Neither calculated nor measured, every value below is a machine-learned model's estimate of what the named method would find. Some random noise has been added.

The surrogate r2SCAN+rVV10 number for the relaxed film-substrate work of separation of In(101) on polar orthorhombic hafnia-type ZrO2(210) with 12.9 S atoms per square nanometre where the two meet (remark: this method failed a lab check: a work of adhesion's change between two substrates) is about 0.8 J/m².
Within the surrogate r2SCAN approximation, the work of separation for Ti(0001)/NbO(110) (niobium monoxide structure) with an amount of Cl equivalent to 1/3 ML between film and substrate (remark: not checked against measurements) takes the value about 2.3 J/m2.
As for the Mo(110)/X1 oxyorthosilicate-type La2SiO5(-101) boundary decorated with P at an areal density of 6.2 nm^-2 (remark: this method failed a lab check: a work of adhesion's change between two substrates), the work of separation (relaxed, with the impurity staying on whichever surface gives the lower energy) with surrogate r2SCAN+rVV10 comes out at 0.7 J/m².
At the surrogate r2SCAN+rVV10 level, the relaxed separation energy per unit area for Ta(110) on BaO-ended BaTiO3(001) (cubic perovskite structure) with C at a coverage of 1/3 ML trapped beneath the film (remark: this method failed a lab check: a work of adhesion's change between two substrates) is about 1.0 J/m2.
